Surrogate-model predictions

| crystal | space group | case | functional | result |
|---|---|---|---|---|
| sinoite (disilicon dinitride oxide) | - | Nb–As defect pair (NbSi–AsSi) | ML-DFT-HSE06 | E<sub>bind</sub> (As<sub>Si</sub><sup>0</sup> + Nb<sub>Si</sub><sup>0</sup> -> (As<sub>Si</sub>–Nb<sub>Si</sub>)<sup>0</sup>, > 0 is attractive) 1.27 eV |
| θ-aluminium oxide | C2/m | Nb–Cl defect pair (NbAl–ClO) | ML-DFT-HSE06 | E<sub>bind</sub> (E<sub>F</sub> at midgap, > 0 is attractive) -0.39 eV |
| C | Fd-3m | interstitial H next to interstitial Ni | ML-predicted DFT-HSE06 | E<sub>bind</sub> (E<sub>F</sub> at the VBM, > 0 is attractive) -0.35 eV |
| beta-Si3N4 | P63/m | Na on Si's site next to Ta on Si's site | ML-predicted DFT-HSE06 | E<sub>bind</sub> (Na<sub>Si</sub><sup>0</sup> + Ta<sub>Si</sub><sup>+1</sup> -> (Na<sub>Si</sub>–Ta<sub>Si</sub>)<sup>+1</sup>, > 0 is attractive) 0.78 eV |
| GaAs (gallium(III) arsenide) | - | In–Be defect pair (InGa–BeGa) | ML-DFT-HSE06 | E<sub>bind</sub> (Be<sub>Ga</sub><sup>-1</sup> + In<sub>Ga</sub><sup>0</sup> -> (Be<sub>Ga</sub>–In<sub>Ga</sub>)<sup>-1</sup>, > 0 is attractive) 0.02 eV |
| β-gallia | - | W–Sn defect pair (WGa–SnGa) | ML-DFT-HSE06 | E<sub>bind</sub> (Sn<sub>Ga</sub><sup>+1</sup> + W<sub>Ga</sub><sup>+1</sup> -> (Sn<sub>Ga</sub>–W<sub>Ga</sub>)<sup>+2</sup>, > 0 is attractive) -0.38 eV |
| 4H-silicon carbide | - | N–Cl defect pair (N<sub>i</sub>–Cl<sub>C</sub>) | ML-estimated DFT-HSE06 | E<sub>bind</sub> (E<sub>F</sub> at the CBM, > 0 is attractive) 1.05 eV |
| baddeleyite (zirconium oxide) | - | F–W defect pair (F<sub>i</sub>–W<sub>Zr</sub>) | surrogate DFT-HSE06 | E<sub>bind</sub> (neutral pair from neutral constituents, > 0 is attractive) 2.6 eV |
| diamond-cubic Ge | Fd-3m | interstitial Cu next to interstitial Li | ML-DFT-HSE06 | E<sub>bind</sub> (E<sub>F</sub> at midgap, > 0 is attractive) -0.13 eV |
| monoclinic hafnium dioxide | - | Be–Si defect pair (Be<sub>i</sub>–Si<sub>Hf</sub>) | ML-DFT-HSE06 | E<sub>bind</sub> (E<sub>F</sub> at midgap, > 0 is attractive) 1.22 eV |
| CuAu-type GaInAs<sub>2</sub> | - | vacancy–P defect pair (VAs–PGa), compositionally ordered alloy | surrogate DFT-HSE06 | E<sub>bind</sub> (E<sub>F</sub> at midgap, > 0 is attractive) 0.31 eV |
| monoclinic HfZrO<sub>4</sub> (HZO) | Pc | Li–Ge defect pair (Li<sub>i</sub>–Ge<sub>Hf</sub>), compositionally ordered alloy | ML-DFT-HSE06 | E<sub>bind</sub> (Ge<sub>Hf</sub><sup>-2</sup> + Li<sub>i</sub><sup>+1</sup> -> (Ge<sub>Hf</sub>–Li<sub>i</sub>)<sup>-1</sup>, > 0 is attractive) 0.86 eV |
| anatase TiO2 | I41/amd | Al on Ti's site next to interstitial Li | ML-estimated DFT-HSE06 | E<sub>bind</sub> (Al<sub>Ti</sub><sup>0</sup> + Li<sub>i</sub><sup>+1</sup> -> (Al<sub>Ti</sub>–Li<sub>i</sub>)<sup>+1</sup>, > 0 is attractive) 0.21 eV |
| InP (indium(III) phosphide) | - | Cu–Al defect pair (CuIn–AlIn) | ML-estimated DFT-HSE06 | E<sub>bind</sub> (E<sub>F</sub> at the CBM, > 0 is attractive) -0.04 eV |
| hexagonal boron nitride | - | Mg–Fe defect pair (MgB–FeB) | ML-predicted DFT-HSE06 | E<sub>bind</sub> (E<sub>F</sub> at midgap, > 0 is attractive) 0.58 eV |
| ZnO (zinc(II) oxide) | - | vacancy–La defect pair (VZn–LaZn) | ML-predicted DFT-HSE06 | E<sub>bind</sub> (La<sub>Zn</sub><sup>+1</sup> + V<sub>Zn</sub><sup>-1</sup> -> (La<sub>Zn</sub>–V<sub>Zn</sub>)<sup>0</sup>, > 0 is attractive) 1.17 eV |
| rhombohedral perovskite lanthanum aluminum oxide | - | Zn–F defect pair (ZnAl–FO) | ML-estimated DFT-HSE06 | E<sub>bind</sub> (F<sub>O</sub><sup>+1</sup> + Zn<sub>Al</sub><sup>-1</sup> -> (F<sub>O</sub>–Zn<sub>Al</sub>)<sup>0</sup>, > 0 is attractive) 0.47 eV |
| monoclinic InGaZnO<sub>4</sub> (IGZO) | P2/m | Na–F defect pair (NaGa–FO), compositionally ordered alloy | surrogate DFT-HSE06 | E<sub>bind</sub> (neutral pair from neutral constituents, > 0 is attractive) 3.35 eV |
| α-quartz GeO2 | P3121 | Ga on Ge's site next to Ti on Ge's site | ML-predicted DFT-HSE06 | E<sub>bind</sub> (Fermi level at the host's own trapped hole's level, > 0 is attractive) 0.15 eV |
| zincblende SiGe | - | vacancy–K defect pair (VGe–KGe), compositionally ordered alloy | ML-estimated DFT-HSE06 | E<sub>bind</sub> (K<sub>Ge</sub><sup>-1</sup> + V<sub>Ge</sub><sup>-1</sup> -> (K<sub>Ge</sub>–V<sub>Ge</sub>)<sup>-2</sup>, > 0 is attractive) 2.18 eV |
| 2H-molybdenum(IV) sulfide | - | Mg–Cl defect pair (MgMo–ClS) | ML-estimated DFT-HSE06 | E<sub>bind</sub> (Cl<sub>S</sub><sup>+1</sup> + Mg<sub>Mo</sub><sup>-2</sup> -> (Cl<sub>S</sub>–Mg<sub>Mo</sub>)<sup>-1</sup>, > 0 is attractive) 1.69 eV |
| AlN (aluminum nitride) | - | Y–Na defect pair (YAl–NaAl) | ML-predicted DFT-HSE06 | E<sub>bind</sub> (E<sub>F</sub> at the CBM, > 0 is attractive) 0.02 eV |
| MgO (magnesia) | - | Mn–Ca defect pair (Mn<sub>i</sub>–Ca<sub>Mg</sub>) | ML-estimated DFT-HSE06 | E<sub>bind</sub> (Ca<sub>Mg</sub><sup>0</sup> + Mn<sub>i</sub><sup>+1</sup> -> (Ca<sub>Mg</sub>–Mn<sub>i</sub>)<sup>+1</sup>, > 0 is attractive) 0.15 eV |
| Si (silicon) | - | Mn–Sn defect pair (Mn<sub>i</sub>–Sn<sub>Si</sub>) | ML-estimated DFT-HSE06 | E<sub>bind</sub> (Sn<sub>Si</sub><sup>0</sup> + Mn<sub>i</sub><sup>+2</sup> -> (Sn<sub>Si</sub>–Mn<sub>i</sub>)<sup>+2</sup>, > 0 is attractive) 0.1 eV |